Crystal & Symmetry & Case & Theory & Remark & Result \\
\hline
interface of Ca$_x$Pb$_{1-x}$HfO$_3$ (x = 0.5) with BaZr$_x$Sn$_{1-x}$O$_3$ (x = 0.75) on a (001) BaZrO$_3$ substrate & - & - & an ML model of a dielectric-dependent hybrid with spin–orbit coupling & this method failed a lab check & electron barrier from the first layer into the second -0.04 eV \\
tetragonal CuGaTe$_2$(110)/cubic GaAs(110) heterostructure & - & - & ML-r²SCAN+rVV10 with HSE06 band edges & - & valence offset (film less substrate) 0.12 eV \\
Ag1 Cu1 Sn1 Zn1 & F-43m & - & ML-r2SCAN & - & plasma frequency 6.97 eV \\
Ca$_3$Al$_2$Si$_3$O$_{12}$ garnet & - & Ca-site Li (Li$_\text{Ca}$) & ML-HSE06 & further charges may be stable & transition level above valence band (0/-1) 0.91 eV \\
pyrite CoS$_2$(100) on hexagonal K$_3$As(10-10) & - & - & ML-r²SCAN+rVV10 & this method failed a lab check & work of separation 0.53 J/m² \\
Be1 Br4 Na1 Rb1 & P2$_1$2$_1$2$_1$ & - & ML-HSE06 & - & electronic permittivity 2.79 \\
Rh & - & Ba as a dilute alloying solute & ML-r2SCAN & - & heat of solution from its element 4.06 eV \\
Cd1 Cl13 Cs2 Mn1 Ti2 & C2 & - & ML-r²SCAN+U+rVV10 & - & estimated band gap 1.26 eV \\
Bi1 Gd3 I4 O4 & Amm2 & - & ML-r²SCAN+rVV10 & - & hole mass 1.15 m_e \\
Li2 Mg4 O29 Sr9 Ta6 & P-1 & - & ML-r²SCAN+rVV10 & - & bulk modulus 149 GPa \\
F8 Rb1 Sn2 V1 & P-1 & - & ML-r²SCAN+U & - & mean electron mass 31 electron masses \\
Bi4 Ca1 O9 & P2/c & - & ML-r²SCAN, without spin-orbit coupling, over all directions & - & mean electron mass 1.24 electron masses \\
K1 Sb2 Se4 & P-1 & Se-on-K antisite defect (Se$_\text{K}$), growth conditions giving the lowest defect formation energy & ML-r²SCAN+rVV10 with HSE06 band edges & further charges may be stable & formation energy with Fermi level in mid gap 0.75 eV \\
interface of Hg$_{0.125}$Zn$_{0.875}$S$_{0.375}$Te$_{0.625}$ with Si on a (110) GaAs$_{0.4375}$Sb$_{0.5625}$ substrate & - & - & ML-HSE06 with spin–orbit coupling & this method failed a lab check & hole barrier from the first layer into the second -0.36 eV \\
B2 Pb3 Rb18 Sc6 Se24 & P6$_3$mc & - & ML-r²SCAN+rVV10 & - & static permittivity 10.1 \\
Cu(110)/ML InSe & - & - & ML-r²SCAN+rVV10 with HSE06 band edges & this method failed a lab check & electron barrier 0.18 eV \\
Lu$_2$O$_3$/Si$_3$Ge interface & - & - & ML-r²SCAN with hybrid band edges & a learned potential made the glass; this method failed a lab check & electron barrier 1.92 eV \\
Sr2Ti4O9F2 & C2/m & Nb on Ti's site & ML-r²SCAN with HSE06 band edges & further charges may be stable & transition level above valence band (+1/0) 3.81 eV \\
GaN(10-10) contacted by RuB$_2$ & - & - & ML-r2SCAN & - & interface energy 1.85 J/m² \\
Zr7AlSi6Ag3 & P4/mmm & (421) surface & ML-PBEsol & - & work function 4.16 eV \\
MgZnNI & Pnma & - & ML-r2SCAN & - & electronic permittivity by r2SCAN 4.81 \\
N8 O6 P6 Sr3 & P-3 & evaluated at temperature T = 300 K & ML-r2SCAN & - & isotopically pure lattice thermal conductivity 3.13 W/(m K) \\
Cu2 Ge2 Ho1 & I4/mmm & Cu$_\text{i}$ migration, path: the easiest & ML-r²SCAN on a learned potential's paths & - & migration barrier 0.28 eV \\
CaMgVO4F & C2/c & Li on Ca's site & ML-PBE0 & further charges may be stable & transition level above valence band (0/-1) 1.61 eV \\
Sc in Pt at 750 K & - & - & ML-r2SCAN & - & free energy of segregation to grain boundaries -0.12 eV \\
Ge1 Pa1 Rh1 & Pnma & - & ML-r2SCAN & - & estimated band gap 0.00 eV \\
Hg1 K2 Te1 & Fm-3m & (110) surface plane & ML-r²SCAN+rVV10 & - & surface energy 0.33 J/m² \\
amorphous TaTbO4 on monolayer MoTe2 & - & - & ML-r²SCAN with hybrid band edges & a learned potential made the glass; this method failed a lab check; 4f levels left out & electron barrier 1.71 eV \\
interface of β-(Al$_x$Ga$_{1-x}$)$_2$O$_3$ (x = 0.75) with β-(Al$_x$In$_{1-x}$)$_2$O$_3$ (x = 0.75) on a (010) β-AlGaO$_3$ substrate & - & - & an ML model of a dielectric-dependent hybrid with spin–orbit coupling & this method failed a lab check & electron barrier from the first layer into the second -0.82 eV \\
LiYCd2Se4 & P31 & temperature: 300 & ML-r2SCAN & - & mean lattice thermal conductivity with one isotope of each element at 300 K by the Boltzmann equation in r2SCAN 1.69 W/(m K) \\
LaAlGe2 & P-3m1 & - & ML-HSE06 & - & estimated band gap 0.00 eV \\
Ca6 O1 Si2 & Fm-3m & - & ML-HSE06 & - & static permittivity 29.8 \\